Properties predicted by machine learning

[ML-r²SCAN+rVV10] amorphous Si40Cr27P18Al15 oxynitride with 58% N (remark: a learned potential made the glass): Young's modulus of elasticity = 163 GPa
[ML-r²SCAN+rVV10] amorphous Si55Zn31Ge14 oxide (remark: a learned potential made the glass): Young's modulus of elasticity = 63 GPa
[ML-DFT-r2SCAN] amorphous Mo62Ti28Co10 (remark: a learned potential made the glass; the modulus is about 15% above a fully relaxed glass's): Young's modulus of elasticity = 132 GPa
[ML-r²SCAN+rVV10] Te₀.₅₈Se₀.₂₃Ge₀.₁₉ glass (remark: a learned potential made the glass): Young's modulus of elasticity = 17.8 GPa